Estimates, from a fitted model

For each compound: ML-estimated thermal conductivity [W m⁻¹ K⁻¹]; ML-estimated linear thermal expansion coefficient [10⁻⁶/K]; ML-estimated point of fusion [K]; ML-estimated θ_D [K]
Ga2Si0.7Ni5Sn0.3 (I4/mcm), 16.0 13.8 1324 372
Sc0.93Y1.07Si2O7, 5.7 3.4 2066 614
germanium carbide, 536 3.4 2030 741
BrCl9Cs4Eu3, 0.84 28.0 993 157
GaSm, 9.3 13.7 1530 275
Ir2Na3P3S12, 1.76 20.0 910 218
PbS0.92Se0.08, 1.42 20.9 1300 188
MgO4SiSr, 2.31 10.3 1959 538
CaCo0.1Cu1.9P2 (I4/mmm), 12.2 15.7 1388 341
Cu0.55Ag0.4Al0.2In0.8Se2, 1.06 7.0 1188 203
I2NV, 2.11 23.2 692 150
BiCoSm (F-43m), 1.96 12.7 1487 223
CdGeIn2Te6, 0.71 10.7 902 162
CuPrSe4, 1.18 13.3 1200 238
CuSbY, 4.59 13.7 1698 312
Ge13Se24, 2.80 11.8 940 181
AsEuLi, 2.83 18.2 1560 272
AsMgSe3, 1.87 13.7 902 211
CdCl2IS, 0.60 23.9 569 146
Ca8Sn3Ge, 0.96 19.2 1568 267
CaFeO6PrTi, 2.63 10.0 1950 536
SrCa2Pr2Al8Se18, 0.74 12.0 1369 241
HfK2PbSe4 (C2/c), 0.73 20.4 1283 169
NdNi3P2, 14.6 12.0 1613 412
BeCa2P2 (Cmc2_1), 3.22 12.8 1648 458
F2Hg3O2, 1.45 17.4 809 153
BiBr6Cs2Na, 0.309 33.7 887 136
MgSiN2Yb0.01Bi0.01O0.03, 16.1 4.1 2074 844
InGa2Ag3S6, 0.75 6.1 1209 235
LiMg0.7Zn0.3PO4, 2.52 11.8 1398 641
Ag3PdS5Sb, 0.52 11.9 876 176
chalcopyrite GeMgSb2, 6.3 5.4 765 233